La2InSbO7 (space group Imma), at 300 K by ML-r²SCAN => lattice thermal conductivity without isotope scattering 4.0 W m-1 K-1
Fr2SnHgSe4 (space group P-1), at 300 K by ML-r²SCAN+rVV10 => lattice thermal conductivity without isotope scattering 0.289 W m-1 K-1
CsYCoS3 (space group Cmcm), at 300 K by ML-r²SCAN+rVV10 => lattice thermal conductivity without isotope scattering 2.65 W m-1 K-1
MnLaON (space group R3m), at 300 K by ML-r²SCAN => lattice thermal conductivity without isotope scattering 9.5 W m-1 K-1